Formula & Symmetry & Case & Method & Remark & Result \\
\hline
hexagonal MgVAlB6 & P63/mmc, hexagonal & (10-14) facet & ML-DFT (r2SCAN) & - & workfunction 4.39 eV \\
rhombohedral NdHgAlGeTe2 & R-3m, rhombohedral & (0001) facet & ML-DFT (r2SCAN) & 4f levels left out & ionisation energy 5.76 eV \\
hexagonal Y2Ir3Rh & P63/mmc, hexagonal & - & ML-DFT (r2SCAN) & - & bare plasma frequency ωpl 3.05 eV \\
bilayer SiH & - & - & ML-r2SCAN+rVV10 & this method failed a lab check & W_sep 0.155 J m⁻² \\
trigonal K2GeF6 & - & S replacing F & ML-hybrid DFT (HSE06) & further charges may be stable & E(0/1-) - E_VBM 5.59 eV \\
monoclinic Ti6Ge7O26 & C2, monoclinic & - & ML-DFT (r2SCAN) & - & predicted energy gap 3.53 eV \\
cubic Ta & Im-3m, cubic & isolated In impurity & ML-DFT (r2SCAN) & - & E_sol relative to the pure solute element 0.12 eV \\
Ga3Mo2S7 & P-6 & F on S's site, in the growth that favours it most & ML-r2SCAN+rVV10 with HSE06 band edges & further charges may be stable & formation energy ΔEf with the Fermi level at the center of the bandgap 1.49 eV \\